* Ni2GaGe3(010) surface in Pcca: ML-RPBE E_ads(O) from RPBE 0.6 eV
* ScCoGe(101) surface in Pnma: ML-RPBE E_ads(H) from RPBE -0.9 eV
* ordered Ba0.5Ca0.5O(01-12) surface in P3121: ML-DFT (r2SCAN) r2SCAN-calculated fluorine adsorption energy ΔE_F -1.3 eV
* WSnSi(001) surface in I4mm: ML-BEEF-vdW, on RPBE's structures N adsorption energy (BEEF-vdW) -0.3 eV
* Si3C in P-4m2, (101) surface: an ML model of the study of adsorption in HSE06+D4 (starting from r2SCAN's structures) ΔE_H* (HSE06+D4) -1.1 eV
* CoTi4S8(20-1) surface in C2/m: ML-RPBE E_ads(O) from RPBE 0.8 eV
* ScTa2Cu3Ni10 in P2, (001) surface: ML-RPBE CO adsorption energy using the revised PBE functional of Hammer, Hansen and Nørskov -1.5 eV
* TiCr3Ni4RuRh3(001) surface in Pmmm: ML-RPBE E_ads(N) from RPBE -0.8 eV
* RhAu3SnTe(010) surface in Pmn21: an ML model of the study of adsorption in HSE06+D4 (starting from r2SCAN's structures) ΔE_H* (HSE06+D4) 0.0 eV
* MgHfO3 (magnesium hafnate) in Pnma, (001)-oriented surface: ML-BEEF-vdW, on RPBE's structures ΔE_CH3* (BEEF-vdW) 1.6 eV
* BaLa3Au4(110) surface in Pm: an ML model of the study of adsorption in HSE06 (starting from r2SCAN's structures) HSE06 adsorption energy of O -2.3 eV
* Th2Rh2Ge(101) surface in C2/c: ML-DFT (r2SCAN) r2SCAN-calculated oxygen adsorption energy ΔE_O -2.7 eV
* C12H10O12Pb3(201) surface in C2/c: ML-BEEF-vdW, on RPBE's structures Cl adsorption energy (BEEF-vdW) 0.4 eV
* GdCd in Pm-3m, (100) surface: an ML model of the study of adsorption in HSE06 (starting from r2SCAN's structures) HSE06 adsorption energy of S -3.6 eV
* YCaAg2(211) surface in Pmma: ML-RPBE E_ads(H) from RPBE -0.6 eV
* Na4RhIr3Ge4 in P-4m2, (001) surface: ML-DFT (r2SCAN) r2SCAN-calculated oxygen adsorption energy ΔE_O 0.1 eV